Formula; Space group; System; Method; Defect formation energy [eV]
Hf18C12Te5; P-62m; neutral Te vacancy, Te-rich; ML-r2SCAN; 1.97
NiSbAs2; I-42d; neutral Ni vacancy, Ni-rich; ML-r²SCAN+rVV10; 1.00
ScYTe3; Ibca, #73; neutral Te vacancy defect (VTe), in the tellurium-rich limit; ML-r2SCAN; 3.40
Ga2SiTe; I-42d, #122; neutral Ga vacancy defect (VGa), in the gallium-rich limit; ML-r2SCAN; 2.23